The numbers that follow are not calculations or measurements: all are machine-learned estimates of what the specified method would give. Some random noise has been added.

The ML-predicted HSE06 prediction for the pair stabilization energy (energy saved by combining two neutral defects into a neutral complex) of the nearest-neighbour pair of C occupying one O site and one W atom in place of a host Hf atom in HfO2 (P21/c) is 2.4 eV.
With the ML-predicted HSE06 functional, the binding energy (cost of moving the two defects far apart, all species neutral) for Sb at a site normally held by Al and Sb at a site normally held by O in adjacent positions in the α-Al2O3 lattice works out to 5.27 eV.
ML-predicted r2SCAN+rVV10 predicts the relaxed adhesion energy (work per area to split the interface, minimized over which surface keeps the impurity) for a film of W(110) on rock salt-type TiC(110) with 0.91 ML of B at the interface (remark: this method has passed no lab check, and failed one on pairs that react) to be 4.10 J/m2.
The table lists the ML-predicted HSE06 binding energy for the nearest-neighbour configuration of an interstitial C atom and substitutional O on the Si site in SiGe (remark: all defects neutral) as about 2.8 eV.
System: TaS2 (relaxed from COD 9007815) on Si(001) with P at a site normally held by Si at the interface (remark: an idealized interface); functional: ML-predicted r2SCAN; segregation energy per dopant atom: -0.60 eV.
The short answer is that the ML-predicted r2SCAN interfacial work of separation (both surfaces relaxed, impurity retained by the one that binds it more strongly) for Ag(111)/Nb2O5(111) (B-type pentoxide structure) with 6.9 atoms of O per square nanometre between film and substrate (remark: not checked against measurements) is 0.96 J/m².
Using ML-predicted r2SCAN, we find that the bulk-to-interface segregation energy for the Pd_i defect sitting between the CaBi2 film and the Si(001) surface (remark: an idealized interface) is -1.2 eV.
In this work, the defect-defect binding energy for C at a site normally held by Hf paired with the Hf vacancy at nearest-neighbour distance in polar orthorhombic HfO2 (remark: all defects neutral) at the ML-predicted HSE06 level is 0.79 eV.
Applied to the dopant-decorated vacancy Mg3SeV in Ge, ML-predicted HSE06 gives the total binding energy (energy released on assembling the neutral cluster from isolated neutral defects) as 5.19 eV.
Within the ML-predicted r2SCAN approximation, the solute segregation energy (energy with the dopant at its preferred interface site less that with it in the semiconductor) for the As_Si substitutional defect sitting between the ErAs film and the SiGe(001) surface (remark: an idealized interface) takes the value -1.77 eV.
For substitutional Sr on the Si site and Sr substituting for Ge side by side in SiGe (F-43m), ML-predicted HSE06 gives the pair stabilization energy (energy saved by combining two neutral defects into a neutral complex) as about 2.4 eV.
If you need the segregation energy (minimum dopant energy over interface sites minus its energy within the semiconductor) for the N_i defect at the interface of YIn3 (relaxed from COD 1539399) on Si(110) (remark: an idealized interface), ML-predicted r2SCAN gives -2.9 eV.
For a defect pair in bulk 2H-WS2 with an extra N atom between lattice sites next to the W_i defect, the ML-predicted HSE06 pair stabilization energy (energy saved by combining two neutral defects into a neutral complex) is 1.8 eV.
